Surrogate-model predictions

{"formula": "Cu2GeTe3(101) [Imm2] grown on CrSBr(001) [Pmmn]", "xc": "surrogate r²SCAN+rVV10", "remark": "this method failed a lab check: work of separation", "separation work [J/m^2]": 0.2}
{"formula": "C2/m NbAs2(10-1) on I4/mmm In(001)", "xc": "surrogate r²SCAN+rVV10", "separation work [J/m^2]": 1.4}
{"formula": "LaRh2(111) [Fd-3m] grown on MgH2(101) [P4_2/mnm]", "xc": "surrogate r²SCAN+rVV10", "remark": "this method failed a lab check: work of separation", "separation work [J/m^2]": 1.8}
{"formula": "CaZrO3(001) [Pnma] grown on Pr2O3(110) [Ia-3]", "xc": "surrogate r²SCAN+rVV10", "separation work [J/m^2]": 1.5}
{"formula": "Au(110) [Fm-3m] grown on Sr3BiN(110) [Pm-3m]", "xc": "surrogate r²SCAN+rVV10", "remark": "this method failed a lab check: work of separation", "separation work [J/m^2]": 1.8}
{"formula": "Fm-3m YSb(100) on I41/a HfGeO4(001)", "xc": "surrogate r²SCAN+rVV10", "remark": "this method failed a lab check: work of separation", "separation work [J/m^2]": 0.8}
{"formula": "BaMoO3(110) [Pm-3m] grown on TbZn(110) [Pm-3m]", "xc": "surrogate r²SCAN+rVV10", "separation work [J/m^2]": 2.2}
{"formula": "IrGe4(0001) [P3_121] grown on ZnO(0001)B [P6_3mc]", "xc": "surrogate r²SCAN+rVV10", "remark": "this method failed a lab check: work of separation", "separation work [J/m^2]": 2}
{"formula": "RuB2(001) [Pmmn] grown on TiO2(110) [P4_2/mnm]", "xc": "surrogate r²SCAN+rVV10", "remark": "this method failed a lab check: work of separation", "separation work [J/m^2]": 1.2}
{"formula": "C2/m Ni3Sn4(100) on C2/m Pt3Si(110)", "xc": "surrogate r²SCAN+rVV10", "separation work [J/m^2]": 3.1}
{"formula": "P63/mmc Hf(10-10) on R-3c AlF3(01-12)", "xc": "surrogate r²SCAN+rVV10", "remark": "this method failed a lab check: work of separation", "separation work [J/m^2]": 1}
{"formula": "TiAl3(101) [I4/mmm] grown on HgIn(10-14) [R-3m]", "xc": "surrogate r²SCAN+rVV10", "separation work [J/m^2]": 2.1}
{"formula": "TaIrTe4(001) [Pmn2_1] grown on Pd(111) [Fm-3m]", "xc": "surrogate r²SCAN+rVV10", "separation work [J/m^2]": 1.8}
{"formula": "NaHoS2(10-14) [R-3m] grown on AlP(110) [F-43m]", "xc": "surrogate r²SCAN+rVV10", "separation work [J/m^2]": 0.8}
{"formula": "Zr3Te(100) [I-4] grown on BaMoO4(001) [I4_1/a]", "xc": "surrogate r²SCAN+rVV10", "remark": "this method failed a lab check: work of separation", "separation work [J/m^2]": 1.9}
{"formula": "Nb(110) in contact with SnO2(110) (rutile structure)", "xc": "surrogate r²SCAN+rVV10", "remark": "this method failed a lab check: a work of adhesion's change between two substrates", "ideal work of separation (W_sep) [J/m^2]": 3}
{"formula": "WSi2(101) [I4/mmm] grown on Co2B(101) [I4/mcm]", "xc": "surrogate r²SCAN+rVV10", "separation work [J/m^2]": 4}
{"formula": "ZrGe(001) [Pnma] grown on W(110) [Pm-3n]", "xc": "surrogate r²SCAN+rVV10", "separation work [J/m^2]": 4.1}
{"formula": "Mo2B(001) [I4/mcm] grown on Hf(0001) [P6_3/mmc]", "xc": "surrogate r²SCAN+rVV10", "separation work [J/m^2]": 5}
{"formula": "TiB2(0001) [P6/mmm] grown on GaAs(111)B [F-43m]", "xc": "surrogate r²SCAN+rVV10", "remark": "this method failed a lab check: work of separation", "separation work [J/m^2]": 3.8}
{"formula": "Pt2Si(112) [I4/mmm] grown on Ba2MgWO6(110) [Fm-3m]", "xc": "surrogate r²SCAN+rVV10", "remark": "this method failed a lab check: work of separation", "separation work [J/m^2]": 1.3}
{"formula": "Ru5Si3(010) [Pbam] grown on LaPt2(100) [Fd-3m]", "xc": "surrogate r²SCAN+rVV10", "separation work [J/m^2]": 3.4}
{"formula": "MoO2(101) [P4_2/mnm] grown on CaTi2O4(001) [Cmcm]", "xc": "surrogate r²SCAN+rVV10", "separation work [J/m^2]": 2.9}
{"formula": "Fm-3m Rb2O(111) on Cmcm BaZnOS(011)", "xc": "surrogate r²SCAN+rVV10", "separation work [J/m^2]": 0.6}
{"formula": "MgB2(10-11) [P6/mmm] grown on Nb(111) [Im-3m]", "xc": "surrogate r²SCAN+rVV10", "separation work [J/m^2]": 3.4}
{"formula": "MnAs(10-10) [P6_3/mmc] grown on Sb2S3(100) [Pnma]", "xc": "surrogate r²SCAN+rVV10", "remark": "this method failed a lab check: work of separation", "separation work [J/m^2]": 0.6}
{"formula": "MoSi2(001) [I4/mmm] grown on HfS2(0001) [P-3m1]", "xc": "surrogate r²SCAN+rVV10", "remark": "this method failed a lab check: work of separation", "separation work [J/m^2]": 0.7}
{"formula": "Ca(111) in contact with SiO2(110) (rutile structure)", "xc": "surrogate r²SCAN+rVV10", "remark": "this method failed a lab check: a work of adhesion's change between two substrates", "ideal work of separation (W_sep) [J/m^2]": 1.6}
{"formula": "Ag(100) [Fm-3m] grown on Yb(111) [Fm-3m]", "xc": "surrogate r²SCAN+rVV10", "separation work [J/m^2]": 2.1}
{"formula": "Pm-3m HoRh(110) on Pmmn Cu3Al(100)", "xc": "surrogate r²SCAN+rVV10", "separation work [J/m^2]": 2.9}
{"formula": "NbRu(110) [P4/mmm] grown on Sc3InN(100) [Pm-3m]", "xc": "surrogate r²SCAN+rVV10", "separation work [J/m^2]": 3.9}
{"formula": "Hf(0001) in contact with Ta-terminated Ta2N(0001) (ε-Fe2N structure)", "xc": "surrogate r²SCAN+rVV10", "remark": "this method has passed no lab check, and failed one on pairs that react", "ideal work of separation (W_sep) [J/m^2]": 5}